Task: estimate the ML-r²SCAN shifted to the HSE06 gap result for triclinic Cs3Pb2V7O21 (space group P-1, no. 2).
Answer: energy at which direct absorption first reaches 1 per micrometre 3.88 eV

Q: What does ML-r²SCAN+rVV10 shifted to the HSE06 gap give for monoclinic ZnAs2F8 (space group C2/c, no. 15)?
A: The energy at which direct absorption first reaches 1 per micrometre is 6.74 eV.

Task: estimate the ML-r²SCAN+rVV10 shifted to the HSE06 gap result for trigonal Pb2As2Te5 (space group P-3m1, no. 164).
Answer: energy at which direct absorption first reaches 1 per micrometre 0.83 eV

Task: estimate the ML-r²SCAN shifted to the HSE06 gap result for monoclinic KNaNi2O4 (space group P21/c, no. 14).
Answer: energy at which direct absorption first reaches 1 per micrometre 2.54 eV

Task: estimate the ML-r²SCAN+rVV10 shifted to the HSE06 gap result for triclinic C16H22CuAl4O10 (space group P-1, no. 2).
Answer: energy at which direct absorption first reaches 1 per micrometre 4.19 eV

Q: What does ML-r²SCAN shifted to the HSE06 gap + SOC give for orthorhombic HC(NH2)2GeI3 (space group Amm2, no. 38)?
A: The energy at which direct absorption first reaches 1 per micrometre is 1.09 eV.

Q: What does ML-r²SCAN+U+rVV10 shifted to the HSE06 gap give for trigonal Fr2RbLiMn2Cl8 (space group P-3m1, no. 164)?
A: The energy at which direct absorption first reaches 1 per micrometre is 5.79 eV.

Q: What does ML-r²SCAN shifted to the HSE06 gap give for AgPtF5 (space group Immm)?
A: The energy at which direct absorption first reaches 1 per micrometre is 2.21 eV.